Learned estimates of DFT results for known or invented materials (not calculations)

Within ML-HSE06 hybrid DFT, Y₂(SeO₄)₃ (#60) is found to have an electronic polarisability of 24 Å³ per formula unit.